Pd5Bi in P-62m
functional: ML-DFT-r2SCAN
estimated energy gap: 0.00 eV

Au6GaAl2 in C2/c
functional: ML-DFT-r2SCAN
estimated energy gap: 0.00 eV

melt-quenched amorphous Si0.53Sr0.42Ti0.05O1.35N0.15
functional: an ML model of a learned potential
density ρ: 3.45 g/cm^3

C2/c Bi2Ti4O11(100) on F-43m ZnSe(110)
functional: ML-r2SCAN+rVV10
remark: this method failed a lab check
interface separation energy: 0.40 J/m^2

ScBeCF in R-3m
functional: ML-DFT-r2SCAN
shear modulus: 95 GPa

CdGa4Sb4Se in Cm
functional: ML-r2SCAN and r2SCAN+rVV10
ε_inf: 13.3

Fm-3m AgCl(100)/I-42d ZnSnAs2(110) interface, fit 2
functional: ML-r2SCAN+rVV10 with HSE06 band edges
ΔE_v (AgCl relative to ZnSnAs2): -1.25 eV

Fm-3m TiN(100) on top of Pnna BiNbO4(010)
functional: ML-r2SCAN+rVV10 with HSE06 band edges
remark: this method failed a lab check
Φ_Bn: 0.81 eV

Im-3m Mo(110) deposited on Pnma SrCaSi(100)
functional: ML-r2SCAN+rVV10
remark: this method failed a lab check
interface separation energy: 1.62 J/m^2

(011) Nd2MgIr2 surface in Immm
functional: ML-DFT-r2SCAN
work function φ: 3.06 eV

melt-quenched amorphous Bi2O3-Nb2O5-GeO2-Al2O3 (molar ratio 56.2:17.9:21.4:4.5)
functional: ML-DFT-r2SCAN
remark: a learned potential made the glass
total dielectric constant (electronic + ionic): 25.0

Pnma LaLuO3(001)/I-42d CuInS2(110) interface
functional: ML-r2SCAN+rVV10 with HSE06 band edges
ΔE_v (LaLuO3 relative to CuInS2): -1.52 eV